the Y-Ag-Bi-Pd compound Y3Ag14BiPd2 [Cmmm] was studied in ML-r²SCAN, where its estimated band gap equals 0.00 eV. Within ML-r2SCAN+U+rVV10, AuP3O6 [P1] is found to have a shear modulus of 11.9 GPa. Within ML-r²SCAN, BaInIO6 [C2/c] is found to have an estimated band gap of 2.99 eV. Within ML-r²SCAN, the (10-11) face of barium magnesium arsenide (BaMg2As2) [P-3m1] (from the bulk band edges) is found to have an ionization energy of 3.74 eV. a-ZrO2 with a crystalline Ru3Au metal gate was studied in ML-r²SCAN (remark: a learned potential made the glass; this method failed a lab check), where its effective work function equals 4.70 eV. Within ML-r2SCAN+rVV10, C17H9Cl2NO3Pb [P-1] is found to have a shear modulus of 6.3 GPa. The (130) surface of CuAu3F9 [C2221] was studied in ML-r²SCAN, where its surface energy equals 0.25 J/m². Within ML-r²SCAN, a-Ni–Si–B–P (71 at.% Ni, 8 at.% Si, 14 at.% B and 7 at.% P) (remark: a learned potential made the glass; the modulus is about 15% above a fully relaxed glass's) is found to have a Young's modulus of 132 GPa. The (100) face of barium bismuth sulfide (Ba4Bi2S) [C2/m] was studied in ML-RPBE, where its adsorption energy of N by RPBE equals 0.87 eV. Within ML-r²SCAN, a-SiO2 with a SrCd metal gate (remark: a learned potential made the glass) is found to have a unrelaxed work of separation of 2.18 J/m². The (001) surface of GdYTaNbO8 [P2/c] (from the bulk band edges) was studied in ML-r²SCAN, where its ionization energy equals 7.68 eV. Within ML-r2SCAN with HSE06 band edges, the YIn3–Ge(110) interface (remark: this method failed a lab check) is found to have an electron barrier of 0.50 eV.